Estimated by a model fitted to DFT

| compound | system | functional | migration barrier [eV] |
|---|---|---|---|
| rhombohedral lithium tantalate | diffusion of interstitial iron, charge state +2 | ML-predicted r²SCAN | 1.61 |
| rock-salt magnesium oxide | diffusion of interstitial chlorine, charge state +1 | ML-predicted HSE06 | 1.51 |
| fcc copper | copper-vacancy-assisted migration of copper-site selenium | ML-estimated r²SCAN | 0.79 |
| bixbyite yttrium oxide | diffusion of interstitial bismuth, charge state +5 | surrogate r²SCAN | 2.1 |